# Neural-network predictions for materials that may not exist (not first-principles results)

Formula & Space group & Functional & Average interband contribution to Im(ε) in the 800–2500 nm range \\
\hline
BaLaPd10 & Pmmm & ML-r2SCAN & 32.6 \\
Zr2Zn2MgAl & P-6m2 & ML-r2SCAN & 26.1 \\
Y5Zn6Au5 & P63/mmc & ML-r2SCAN & 47.2 \\
Zr9C8Sb2 & P-6m2 & ML-r2SCAN & 31.6 \\
Ge6Bi2Te18As & Imm2 & ML-r2SCAN+rVV10 & 28.2 \\
SnPa4Se8 & C2/m & ML-r2SCAN+rVV10 & 5.5 \\
TiRh6Ga & P4/mmm & ML-r2SCAN & 61.0 \\
YTi4Rh5 & P4/mmm & ML-r2SCAN & 37.4 \\